Approximate values: calculated results with some random noise added.

Entry for migration of the platinum interstitial in α-quartz silicon dioxide (doubly positive): approximate HSE06 hybrid DFT migration barrier along [0 0 1] = 0.70 eV.
Note on Sb migration by the interstitial mechanism in SnO2 (P42/mnm, rutile, charge +3): migration barrier along [1 -1 0] with approximate r2SCAN meta-GGA is about 1.36 eV.
The value we adopt for the approximate HSE06 hybrid DFT migration barrier in all three dimensions of V_{O}-mediated S_{O} diffusion in bixbyite yttrium(III) oxide (doubly positive) is 2.50 eV.
With approximate r2SCAN meta-GGA, the migration barrier in all three dimensions for migration of the tungsten interstitial in indium(III) phosphide (singly positive, unpaired electrons: 1) (remark: The search reached its limit of time before it had tried every likely hop, so a lower path is likelier than usual; If the spin changes on the way, to 3 unpaired electrons, the barrier in r2SCAN could be as low as 0.95 eV; If the spin changes on the way, to 3 unpaired electrons, the barrier in HSE06 could be as low as 0.78 eV) is about 1.01 eV.
The short answer is that the approximate HSE06 hybrid DFT migration barrier in all three dimensions for Si migration by the vacancy mechanism in CdTe (F-43m, zinc-blende, on Cd's site, paired with a vacancy of Cd, charge 0) is 2.54 eV.
Modelling Ta migration by the interstitial mechanism in GeO2 (P42/mnm, rutile, charge +5) (remark: r2SCAN's barrier changed by -0.85 eV from the smaller supercell to the larger, so it may not be converged in the cell's size; In r2SCAN a form with the displaced host atom further from the guest, or the host further rearranged, lies up to 0.8 eV below the lowest compact form) with approximate HSE06 hybrid DFT, one finds that the migration barrier in all three dimensions is 1.77 eV.
The table lists the approximate HSE06 hybrid DFT migration barrier along [0 0 1] for migration of the germanium interstitial in β-gallia (net charge +4) (remark: In r2SCAN a form with the displaced host atom further from the guest, or the host further rearranged, lies up to 0.1 eV below the lowest compact form) as 0.87 eV.
